a-(ZrO2)0.663(La2O3)0.124(TeO2)0.213 / ML-r2SCAN+rVV10 (remark: a learned potential made the glass) / mass density (ρ): 5.61 g/cm^3
Fe65B24P11 metallic glass (at.%) / ML-r2SCAN (remark: a learned potential made the glass) / mass density (ρ): 6.89 g/cm^3
a-(K2O)0.54(In2O3)0.41(P2O5)0.05 / ML-r2SCAN+rVV10 (remark: a learned potential made the glass) / mass density (ρ): 4.46 g/cm^3
Ni48W27Zn20Cu5 metallic glass (at.%) / ML-r2SCAN (remark: a learned potential made the glass) / mass density (ρ): 12.44 g/cm^3
a-(ZnO)0.822(Ga2O3)0.081(SnO2)0.097 / ML-r2SCAN+rVV10 (remark: a learned potential made the glass) / mass density (ρ): 5.65 g/cm^3
a-(Ta2O5)0.62(P2O5)0.38 / ML-r2SCAN+rVV10 (remark: a learned potential made the glass) / mass density (ρ): 5.53 g/cm^3
a-(ZnO)0.66(WO3)0.34 / ML-r2SCAN+rVV10 (remark: a learned potential made the glass) / mass density (ρ): 5.99 g/cm^3
a-Si0.61Y0.39O1.2N0.4 / ML-r2SCAN+rVV10 (remark: a learned potential made the glass) / mass density (ρ): 3.77 g/cm^3
a-Ge38Sb8B3Se51 (at.%) / ML-r2SCAN+rVV10 (remark: a learned potential made the glass) / mass density (ρ): 4.75 g/cm^3
a-(Ta2O5)0.37(HfO2)0.37(TiO2)0.26 / ML-r2SCAN+rVV10 (remark: a learned potential made the glass) / mass density (ρ): 7.49 g/cm^3
amorphous Sb39As30Te19S12 / ML-r2SCAN+rVV10 (remark: a learned potential made the glass) / mass density (ρ): 5.45 g/cm^3
a-Si0.84Al0.08B0.08O0.64N0.85 / ML-r2SCAN+rVV10 (remark: a learned potential made the glass) / mass density (ρ): 2.76 g/cm^3
a-(TiO2)0.742(Nb2O5)0.226(La2O3)0.031 / ML-r2SCAN+rVV10 (remark: a learned potential made the glass) / mass density (ρ): 4.34 g/cm^3
amorphous Si53Y37Ca10 oxide / ML-r2SCAN+rVV10 (remark: a learned potential made the glass) / mass density (ρ): 3.60 g/cm^3
a-(In2O3)0.316(SnO2)0.355(ZnO)0.184(HfO2)0.145 / ML-r2SCAN+rVV10 (remark: a learned potential made the glass) / mass density (ρ): 7.00 g/cm^3
a-(SiO2)0.913(B2O3)0.054(Al2O3)0.033 / ML-r2SCAN+rVV10 (remark: a learned potential made the glass) / mass density (ρ): 2.19 g/cm^3